Machine-learning estimates, not calculations

Within surrogate HSE06, vacancy-mediated As diffusion in Y3Al5O12 (Ia-3d) (garnet, on O's site, paired with a vacancy of O, charge +3) is found to have a kinetic barrier to long-range diffusion of 1.96 eV.

Cd_Ge + V_Ge complex in the -4 charge state in Ge (Fd-3m) (diamond-cubic) was studied in ML-predicted r2SCAN, where its migration barrier equals 1.45 eV.

Within ML-estimated r2SCAN, interstitial Lu atoms with charge +3 in SiC (3C) is found to have a migration barrier of 2.76 eV.

Te on interstitial sites carrying total charge +1 in CaF2 (fluorite-type) was studied in surrogate HSE06, where its rate-limiting migration barrier equals 1.26 eV.

Fe interstitial with charge +4 in ZrO2 (monoclinic) was studied in ML-estimated HSE06, where its migration enthalpy equals 2.73 eV.

W hopping via vacancies in ZnS (F-43m) (zinc-blende, on Zn's site, paired with a vacancy of Zn, charge -2) was studied in ML-estimated HSE06, where its rate-limiting migration barrier equals 1.82 eV.

Interstitial Br diffusion in YOF (R-3m) (rhombohedral, charge +1) was studied in ML-estimated HSE06, where its kinetic barrier to long-range diffusion equals 1.26 eV.

Cl_O with a neighbouring V_O [+1] in bixbyite Sc2O3 was studied in ML-HSE06, where its activation energy for migration equals 3.14 eV.

Within surrogate r2SCAN, Al interstitial in charge state +1 in InP (F-43m) (zinc-blende) is found to have a kinetic barrier to long-range diffusion of 1.2 eV.

Pd atom at an interstitial site in charge state +1 in BN (hexagonal) was studied in ML-predicted r2SCAN, where its diffusion barrier equals 0.2 eV.

Within estimated HSE06, chlorine hopping via vacancies in ZrSiO4 (I41/amd) (zircon-type, on O's site, paired with a vacancy of O, charge +1) is found to have a hopping barrier for long-range diffusion of 4.27 eV.

Within surrogate r2SCAN, B migration by the interstitial mechanism in InGaZnO4 (P2/m) (ordered crystalline, charge +1) is found to have a migration barrier of 1.27 eV.

Within ML-predicted r2SCAN, migration of interstitial Hf in CdTe (F-43m) (zinc-blende, charge +4) is found to have a migration barrier of 1.42 eV.

Zr_N bound to a nearest-neighbour N vacancy in TiN (Fm-3m) (rock-salt) was studied in ML-predicted r2SCAN, where its migration barrier equals 3.72 eV.

Si-site Ti with an adjacent Si vacancy in CoSi2 (fluorite-type) was studied in surrogate r2SCAN, where its migration energy equals 1.99 eV.

Within ML-predicted r2SCAN, the 0 state of Se_P with a neighbouring V_P in zinc-blende GaP is found to have a rate-limiting migration barrier of 2.83 eV.

Diffusing I interstitials carrying total charge -1 in α-quartz SiO2 was studied in ML-predicted HSE06, where its activation energy for migration equals 0.35 eV.

Interstitial Cr atoms carrying total charge +2 in ZnSe (F-43m) (zinc-blende) was studied in ML-r2SCAN, where its energy barrier for diffusion (excluding formation) equals 0.78 eV.

Within ML-predicted r2SCAN, As_i with charge +1 in HfSiO4 (zircon-type) is found to have a migration enthalpy of 0.61 eV.

Within ML-estimated HSE06, the 0 state of interstitial Fe in rutile GeO2 is found to have an activation energy for migration of 0.37 eV.

B atom at an interstitial site in charge state -1 in zinc-blende GaSb was studied in ML-r2SCAN, where its hopping barrier for long-range diffusion equals 0.77 eV.

Within estimated HSE06, Zr_int^+2 in Si (diamond-cubic) is found to have a migration barrier of 1.84 eV.

Within estimated r2SCAN, interstitial tellurium diffusion in HfZrO4 (Pc) (ordered ferroelectric, charge +2) is found to have a kinetic barrier to long-range diffusion of 1.52 eV.

B migration by the interstitial mechanism in Si2N2O (Cmc21) (orthorhombic, charge +1) was studied in ML-estimated r2SCAN, where its migration barrier equals 1.49 eV.